Machine-learning estimates, not calculations

Calculations on a defect pair of a Si-on-C antisite and an Au substitutional on C (Si_C–Au_C) in 3C-silicon carbide with ML-predicted HSE06 yield a binding energy (positive if they attract) (Au_C(0) + Si_C(0) → Au_C–Si_C(0)) of 0.6 eV.
With ML-predicted HSE06, we obtain for a defect pair of a Ga substitutional on Mo and a F substitutional on S (Ga_Mo–F_S) in 2H-molybdenum disulfide [P63/mmc] a binding energy (positive if they attract) (F_S(0) + Ga_Mo(-1) → F_S–Ga_Mo(-1)) of 1.53 eV.
With estimated HSE06, we obtain for a defect pair of a Te substitutional on O and an As substitutional on O (Te_O–As_O) in orthorhombic hafnium oxide (HfO2) [Pca21] a binding energy (positive if they attract) (As_O(+5) + Te_O(+2) → As_O–Te_O(+7)) of 0.11 eV.
Calculations on Se on O's site next to interstitial O in beta-Ga2O3 [C2/m] with ML-estimated HSE06 yield a binding energy (positive if they attract) (Se_O(+4) + O_i(+1) → Se_O–O_i(+5)) of 0.71 eV.
With surrogate HSE06, we obtain for a defect pair of Te on a lattice site and Nb on a lattice site (Te_Si–Nb_Si) in silicon (Si) a binding energy (positive if they attract) (Nb_Si(+1) + Te_Si(+1) → Nb_Si–Te_Si(+2)) of 0.35 eV.
Calculations on interstitial N next to interstitial O in β-Si3N4 [P63/m] with ML-HSE06 yield a binding energy (positive if they attract) (N_i(-3) + O_i(-2) → N_i–O_i(-5)) of -1.48 eV.
With surrogate HSE06, we obtain for B on Ge's site next to P on Ge's site in zinc-blende SiGe [F-43m] (an ordered alloy) a binding energy (positive if they attract) (B_Ge(-1) + P_Ge(+1) → B_Ge–P_Ge(0)) of 0.2 eV.
With surrogate HSE06, we obtain for a defect pair of a H interstitial defect and a Sn substitutional on Al (H_i–Sn_Al) in alpha-alumina a binding energy (positive if they attract) (between neutral defects) of 2.77 eV.
Calculations on a defect pair of an Y substitutional on In and a F substitutional on O (Y_In–F_O) in bixbyite indium oxide [Ia-3] with ML-HSE06 yield a binding energy (positive if they attract) (between neutral defects) of 0.1 eV.
With estimated HSE06, we obtain for Ag on Si's site next to interstitial H in α-quartz SiO2 [P3221] a binding energy (positive if they attract) (Ag_Si(-3) + H_i(+1) → Ag_Si–H_i(-2)) of 4.09 eV.
Calculations on a defect pair of a P substitutional on Ti and a F substitutional on O (P_Ti–F_O) in rutile (titanium dioxide) with ML-HSE06 yield a binding energy (positive if they attract) (Fermi level at the host's own trapped hole's level) of 0.12 eV.
Calculations on interstitial Cu next to interstitial H in HfSiO4 [I41/amd] with ML-estimated HSE06 yield a binding energy (positive if they attract) (Cu_i(+2) + H_i(+1) → Cu_i–H_i(+3)) of -0.75 eV.